Estimated by a model fitted to DFT

crystal & space group & case & theory & result \\
\hline
polar orthorhombic HfO2 & - & Sr_Hf substitutional defect in the first coordination shell of W at a site normally held by Hf & ML-estimated HSE06 & complex binding energy for total charge -6 -0.87 eV \\
4H-SiC & - & As occupying one Si site next to Te substituting for C & ML-HSE06 & binding energy evaluated at the conduction band's bottom 0.55 eV \\
θ-Al2O3 & C2/m & aluminum vacancy beside manganese replacing an aluminum atom & ML-HSE06 & binding energy for all-neutral constituents 1.82 eV \\
diamond cubic Si & Fd-3m & Ni atom at an interstitial site paired with interstitial Si & estimated HSE06 & binding energy, neutral complex from neutral partners 0.79 eV \\